BaLaAuTeSe2 [Cmcm, #63] by ML-hybrid DFT (HSE06) -> electronic permittivity 6.97
Sc7Bi3O10Cl10 [Pm, #6] by ML-DFT (r2SCAN) -> electronic permittivity by r2SCAN 3.95
AuBS2 [Pna21, #33] by ML-hybrid DFT (HSE06) -> electronic permittivity 7.69
KGd3O4Br2 [P4/mmm, #123] by ML-DFT (r2SCAN) -> electronic permittivity 3.68
cadmium dichloride (CdCl2) [Pm-3n, #223] by ML-r2SCAN and r2SCAN+rVV10 -> electronic permittivity 3.35
silver orthosilicate (Ag4SiO4) [P42/n, #86] by ML-DFT (r2SCAN) -> electronic permittivity by r2SCAN 5.28
C15H11N3O4S [P21] by ML-DFT (r2SCAN) -> electronic permittivity 3.15
TlCuAsO4 [C2/c] by ML-hybrid DFT (HSE06) -> electronic permittivity 3.63
Ag4ZrSe4 [I-42m, #121] by ML-hybrid DFT (HSE06) -> electronic permittivity 6.35
CaBiH3SO7 [R3m, #160] by ML-DFT (r2SCAN) -> electronic permittivity 3.28
AlNiSe2 [Pbca] by ML-DFT (r2SCAN) -> electronic permittivity 9.4
CsNiCdF5 [Imma, #74] by ML-r2SCAN+U and HSE06 -> electronic permittivity 2.32